Approximate values from a learned model

| formula | symmetry | system | functional | remark | result |
|---|---|---|---|---|---|
| trigonal Ni₉Cu₉Ba₂ | P3̄, No. 147 | - | ML-r2SCAN | - | intraband plasma frequency 2.98 eV |
| amorphous Nb₂O₅–Ta₂O₅ (85 mol% Nb₂O₅, 15 mol% Ta₂O₅) | - | - | ML-r2SCAN with HSE06's shift | a learned potential made the glass; this method failed a lab check | estimated Tauc gap 4.16 eV |
| Si/Ge₁₋ₓSnₓ (x = 0.0625) interface on InP(110) | - | - | ML-HSE06 + SOC | this method failed a lab check | band offset VBM(Si) − VBM(Ge₀.₉₃₇₅Sn₀.₀₆₂₅) -0.55 eV |
| TaOs/amorphous ZrO₂ | - | - | ML-r2SCAN | a learned potential made the glass | W_sep (unrelaxed) 3.61 J m⁻² |
| rhombohedral In₁₃K₃As₁₀ | R3m, No. 160 | temperature: 300 | ML-r2SCAN+rVV10 | - | κ_L (avg., isotopically pure, 300 K, r2SCAN-BTE) 1.39 W m⁻¹ K⁻¹ |
| monoclinic TaHf₂ScO₈ | P2, No. 3 | - | ML-r2SCAN | - | enthalpy of formation -3.63 eV per atom |
| orthorhombic V₂ScNa₃O₈ | Pnnm, No. 58 | neutral O-site vacancy, O-rich conditions | ML-r2SCAN | - | E_f 5.24 eV |
| monoclinic TiSn₂O₆ (113) | P2₁/c, No. 14 | - | ML-r2SCAN | - | γ_surf 1.32 J m⁻² |